Machine-learning estimates, not calculations

Formula, Method, Remark, Work of separation [J/m²]
ScPt(111) on top of SnTe(111), surrogate r2SCAN+rVV10, this method failed a lab check: work of separation, 1.7
Ta2N(10-10) on top of hexagonal MoS2(0001), surrogate r2SCAN+rVV10, this method failed a lab check: work of separation, 1.4
YH2(110) on top of AuZn(100), surrogate r2SCAN+rVV10, -, 2.1
Mg2GeO4(110) on top of LaScO3(100), surrogate r2SCAN+rVV10, -, 3.1
P63/mmc Er(0001) on Fd-3m ZrMo2(110), surrogate r2SCAN+rVV10, -, 3.5
InP(110) on top of Sr3BiN(110), surrogate r2SCAN+rVV10, -, 0.8
Pnma FeB(001) on P63/mmc Os(0001), surrogate r2SCAN+rVV10, -, 4.5
Co2FeAl(110) on top of AgCd2GaS4(100), surrogate r2SCAN+rVV10, this method failed a lab check: work of separation, 1.8
LiTl(100) on top of In(101), surrogate r2SCAN+rVV10, -, 1.2
YB2(10-10) on top of HoTl(110), surrogate r2SCAN+rVV10, -, 3.3
Pm-3n V3Si(110) on Pnma NdScO3(100), surrogate r2SCAN+rVV10, this method failed a lab check: work of separation, 2.6
Sr2Ge(001) on top of MgTiO3(01-12), surrogate r2SCAN+rVV10, -, 1
Fm-3m Al(110) on P63/mmc GaSe(0001), surrogate r2SCAN+rVV10, this method failed a lab check: work of separation, 0.3
ZrS(001) on top of BaNb4O6(100), surrogate r2SCAN+rVV10, -, 1.7
PbTe(110) on top of InGaSb2(100) [zincblende (110)], surrogate r2SCAN+rVV10, -, 0.8
Fm-3m Li2O(111) on F-43m ZnTe(111)B, surrogate r2SCAN+rVV10, -, 0.5